Calculated results with some random noise added

Within approximate HSE06, a silicon vacancy next to an extra, interstitial fluorine atom in silicon is found to have a E(0/-1) − E_VBM of 0.75 eV. Within approximate HSE06, B on the Al sublattice and the C_N substitutional defect side by side in wurtzite AlN is found to have a binding energy (positive if they attract) (Fermi level at mid-gap) of 0.48 eV. Si on Hf's site next to interstitial F in monoclinic HfO2 in P21/c was studied in approximate HSE06 (remark: Si_Hf–F_i(+2) can rearrange into a lower defect; Si_Hf–F_i can rearrange into a lower defect; the host may rearrange around Si_Hf–F_i(+2); F_i(+1) can rearrange into a lower defect; F_i can rearrange into a lower defect), where its fixed-charge binding energy for Si_Hf(+1) + F_i(+1) → Si_Hf–F_i(+2) equals 0.48 eV. Within approximate HSE06, the Ge_Si-Ti_Si pair in 4H-SiC is found to have a binding energy (Fermi level at mid-gap) of 0.11 eV. Silicon in place of one gallium atom paired with a nitrogen atom at an interstitial site in wurtzite GaN was studied in approximate HSE06, where its binding energy (positive if they attract) (Fermi level at the valence band's top) equals -0.99 eV. Within approximate HSE06, a complex of substitutional F on the O sublattice and P at a Si site in ZrSiO4 in I41/amd is found to have a binding energy (Fermi level at the valence band's top) of -1.26 eV. Within approximate HSE06, a complex of Ga replacing an Al atom and substitutional Hf on the Al sublattice in corundum (Al2O3) is found to have a stabilization energy of the pair in Ga_Al(0) + Hf_Al(+1) → Ga_Al–Hf_Al(+1) of 0.59 eV. Within approximate HSE06, the 1NN complex of one Cl atom in place of a host O atom with interstitial O in monoclinic ZrO2 is found to have an energy of the +1/-1 transition below the conduction band bottom of 2.98 eV.